Approximate values from a learned model for known or invented materials.

With ML-r2SCAN+rVV10 and HSE06, we obtain for PtAg2F8 (space group C2/m, no. 12) an electronic contribution to the dielectric constant of 3.8.

Calculations on the (001) surface of Nd2USe5 (space group Pnma) (from the bulk band edges) with ML-r2SCAN+rVV10 (remark: 4f levels left out) yield an ionization potential of 5.1 eV.

With ML-r2SCAN, we obtain for GaAl2Sr3P6C3 (space group Pnma, no. 62) (remark: without LO-TO splitting) a highest phonon wavenumber at q = 0 (without LO–TO splitting) of 1188 cm^-1.

With ML-r2SCAN+rVV10, we obtain for amorphous Sn73Nb18Ni9 oxide (remark: a learned potential made the glass) a modulus of elasticity of 118 GPa.

Calculations on monolayer WSi2N4/iridium oxide (110) with ML-r2SCAN+rVV10 yield an unrelaxed separation energy per unit area of 0.5 J/m².

Calculations on N_Se in AlMg2AgSe4 (space group I-42m, no. 121) with ML-HSE06 (remark: further charges may be stable) yield a (-/0) level relative to the valence band maximum of 0.5 eV.

Calculations on zircon-type europium(III) arsenate (temperature: 300) with ML-r2SCAN+rVV10 yield an average lattice thermal conductivity κL at room temperature without isotope scattering (Boltzmann transport equation, r2SCAN) of 9 W/mK.

With ML-r2SCAN, we obtain for Ni15TiSi4 (space group P4/mmm, no. 123) a shear modulus G of 114 GPa.

Calculations on amorphous Al55Si39Ta6 oxide with ML-r2SCAN (remark: a learned potential made the glass) yield a predicted bandgap with tail states of 4.2 eV.

With ML-r2SCAN, we obtain for Co2V2Hf3Si2 (space group P21, no. 4) a formation enthalpy of -0.5 eV per atom.

Calculations on W3Cs2O8F4 (space group C2, no. 5) with ML-HSE06 yield an electronic contribution to the dielectric constant of 3.0.

Calculations on largely disordered Re3Zr on amorphous HfO2 with 4.5 O/nm² between them with ML-r2SCAN (remark: a learned potential made the glass; this method failed a lab check) yield an effective metal work function of 4.1 eV.

Calculations on Ni3Mo2O11Ge (space group C2/m, no. 12) with ML-r2SCAN+U and HSE06 yield an electronic contribution to the dielectric constant of 4.0.

Calculations on bismuth scandate (BiScO3) (space group I4/m, no. 87) with ML-HSE06 yield an electronic contribution to the dielectric constant of 4.4.

Calculations on Ca-Zr-Ti-Pd metallic glass (20 at.% Zr, 15 at.% Ti and 5 at.% Pd, balance Ca) with ML-r2SCAN (remark: a learned potential made the glass) yield a formation energy per atom of 0.2 eV per atom.

With ML-r2SCAN+rVV10, we obtain for C12H12CdBr2B2 (space group C2/c) a bulk modulus B0 of 12 GPa.

With ML-r2SCAN, we obtain for Au7Pd12NiCu3V (space group R3m, no. 160) a bulk modulus B0 of 172 GPa.

With ML-r2SCAN+rVV10, we obtain for GaVO3(OH)2 (space group P-1) a predicted band gap of 3.5 eV.

Calculations on Ba2SbN3 (space group P-1, no. 2) with ML-r2SCAN (remark: without LO-TO splitting) yield a highest phonon wavenumber at q = 0 (without LO–TO splitting) of 789 cm^-1.

Calculations on the cubic tantalum nitride (100)/zinc-blende aluminum antimonide (110) interface with ML-r2SCAN+rVV10 with HSE06 band edges (remark: this method failed a lab check) yield a Schottky barrier height for electrons of 1.2 eV.

With ML-r2SCAN with hybrid band edges, we obtain for an InGaAs2 channel with a B2Ti2O7 dielectric (remark: a learned potential made the glass; this method failed a lab check) an electron injection barrier of 2.0 eV.

Calculations on HfGa5MnLa17O36 (space group Cm, no. 8) with ML-HSE06 yield a predicted band gap of 3.7 eV.

With ML-HSE06, we obtain for BiSc2Te (space group Cmcm, no. 63) a predicted band gap of 0.0 eV.

Calculations on the trigonal platinum diselenide (0001)/monoclinic bismuth disulfide (110) interface with ML-r2SCAN+rVV10 with HSE06 band edges (remark: this method failed a lab check) yield a Schottky barrier height for electrons of 0.9 eV.

Calculations on a-SiSrON (30.6 at.% Si, 7.7 at.% Sr, 47.5 at.% O and 14.2 at.% N) with an ML model of a learned potential yield a density of 2.9 g/cc.

With ML-HSE06, we obtain for InCd2LiSe4 (space group I-4, no. 82) a formation enthalpy of -0.9 eV per atom.

With ML-r2SCAN+rVV10, we obtain for a single arsenic impurity atom in carbon (C) (space group P63/mmc, no. 194) a dissolution energy from the elemental solute of 6.1 eV.

Calculations on a-SiZrON (20.3 at.% Si, 13.6 at.% Zr, 62.8 at.% O and 3.3 at.% N) with ML-r2SCAN+rVV10 (remark: a learned potential made the glass) yield a density of 3.5 g/cc.

Calculations on LiCr4Ag3O14 (space group Pmn21) with ML-r2SCAN+rVV10 yield a bulk modulus B0 of 41 GPa.

Calculations on a Ga4ZrY4(103) slab (space group P-1, no. 2) with ML-r2SCAN yield a workfunction of 3.5 eV.

With ML-PBEsol, we obtain for Cu2Cd2Li2Ba5 (space group P-6m2, no. 187) a bulk modulus B0 of 17 GPa.

With ML-r2SCAN, we obtain for Ba2NaGa5Sn2C4 (space group R-3) a formation enthalpy of -0.3 eV per atom.